| Formula | Method | Remark | Tensile modulus [GPa] |
|---|---|---|---|
| non-crystalline Zr0.66H0.3N0.04 (2.336 g/cc) | ML-r2SCAN+rVV10 | a learned potential made the glass | 102 |
| a-Zr0.5P0.26Co0.24 | ML-r²SCAN | a learned potential made the glass; the modulus is about 15% above a fully relaxed glass's | 134 |
| non-crystalline Ca0.56P0.44O1.66 | ML-r2SCAN+rVV10 | a learned potential made the glass | 62 |
| amorphous In23Ga12Sb18Te47 | ML-r2SCAN+rVV10 | a learned potential made the glass | 29.4 |